Predictions of a model fitted to DFT.

Compound	Method	Predicted E_g(second layer) [eV]
AlSb–InGaAs (87.5% In) heterointerface, coherently strained to (001)-oriented In0.3125Al0.6875Sb	ML-HSE06 + SOC	0.134
InP–InGaAs (6.25% In) heterointerface, coherently strained to (001)-oriented InP	ML-HSE06 + SOC	0.608
GaSb/In0.4375Al0.5625As on InAs(001)	ML-HSE06 + SOC	1.08
Ge–MgSeTe (25% Te) heterointerface, coherently strained to (110)-oriented InP	ML-HSE06 + SOC	2.76
InGaSb (18.75% In)–In0.8125Al0.1875As0.75P0.25 heterointerface, coherently strained to (001)-oriented In0.75Al0.25As	ML-HSE06 + SOC	0.92
GaAs–SiGe (81.25% Ge) heterointerface, coherently strained to (110)-oriented GaAs	ML-HSE06 + SOC	0.82
Zn0.375Cd0.625Se/In0.75Al0.25As0.125P0.875 on AlAs0.375Sb0.625(001)	ML-HSE06 + SOC	1.52
In0.5Ga0.5As0.9375P0.0625–Al0.125Ga0.875As0.0625Sb0.9375 heterointerface, coherently strained to (001)-oriented InP	ML-HSE06 + SOC	0.77
In0.6875Al0.3125P0.8125Sb0.1875/In0.1875Al0.6875Ga0.125Sb on InP(110)	ML-HSE06 + SOC	0.77
InAs/In0.8125Al0.0625Ga0.125As0.375P0.625 on InAs(110)	ML-HSE06 + SOC	0.621
InGaAs (6.25% In)–AlGaAs (75% Al) heterointerface, coherently strained to (001)-oriented GaAs	ML-HSE06 + SOC	1.96
AlAsSb (93.75% Sb)–InGaAs (75% In) heterointerface, coherently strained to (001)-oriented Zn0.4375Cd0.5625Se	ML-HSE06 + SOC	0.446
In0.4375Al0.5625As0.75P0.25–In0.25Al0.75As0.4375P0.5625 heterointerface, coherently strained to (001)-oriented GaAs	ML-HSE06 + SOC	2.03
GaAs0.9375P0.0625/Al0.75Ga0.25As on In0.5Al0.5As(001)	ML-HSE06 + SOC	1.59
ZnSe–AlAs heterointerface, coherently strained to (001)-oriented GaAs	ML-HSE06 + SOC	2.00
In0.6875Al0.3125As/In0.25Al0.75As on InP(001)	ML-HSE06 + SOC	1.77
InAlN (31.25% In)–AlGaN (93.75% Al) heterointerface, coherently strained to (0001)-oriented AlN	ML-HSE06 + SOC	5.48
AlP–MgSTe (12.5% Te) heterointerface, coherently strained to (001)-oriented GaP	ML-HSE06 + SOC	2.80
MgSSe (75% Se)–In0.5Al0.25Ga0.25As0.3125P0.6875 heterointerface, coherently strained to (001)-oriented CdTe	ML-HSE06 + SOC	0.407
GaAs–InGaP (56.25% In) heterointerface, coherently strained to (110)-oriented Al0.5625Ga0.4375As	ML-HSE06 + SOC	1.87
InGaAs (18.75% In)–InAlP (87.5% In) heterointerface, coherently strained to (001)-oriented GaAs	ML-HSE06 + SOC	1.71
Cd0.875Mg0.125S0.5Se0.5–ZnSe heterointerface, coherently strained to (001)-oriented GaAs	ML-HSE06 + SOC	2.36
In0.125Ga0.875As0.6875P0.3125–InGaP (31.25% In) heterointerface, coherently strained to (001)-oriented GaAs	ML-HSE06 + SOC	1.96
ZnSSe (25% Se)–ZnMgSe (87.5% Zn) heterointerface, coherently strained to (001)-oriented AlAs0.625P0.375	ML-HSE06 + SOC	2.43
InAlP (87.5% In)–In0.0625Al0.25Ga0.6875As0.1875Sb0.8125 heterointerface, coherently strained to (001)-oriented InAs	ML-HSE06 + SOC	0.78
GaAsP (87.5% P)–HgZnSe (6.25% Hg) heterointerface, coherently strained to (001)-oriented GaP	ML-HSE06 + SOC	2.06
In0.875Al0.125As0.375P0.625–InAlAs (68.75% In) heterointerface, coherently strained to (110)-oriented Al0.125Ga0.875Sb	ML-HSE06 + SOC	0.598
SiGe (46.875% Ge)–Si0.59375Ge0.3125Sn0.09375 heterointerface, coherently strained to (110)-oriented Ge	ML-HSE06 + SOC	0.83
ZnSe/In0.625Al0.375As on GaAs0.875Sb0.125(001)	ML-HSE06 + SOC	1.22
GaAsSb (50% Sb)–InAlAs (81.25% In) heterointerface, coherently strained to (110)-oriented Ge	ML-HSE06 + SOC	0.74
AlGaN (62.5% Al)–In0.125Al0.1875Ga0.6875N heterointerface, coherently strained to (0001)-oriented ZnO	ML-HSE06 + SOC	3.03
InGaAs (93.75% In)–InAlAs (56.25% In) heterointerface, coherently strained to (001)-oriented AlAs0.4375Sb0.5625	ML-HSE06 + SOC	1.22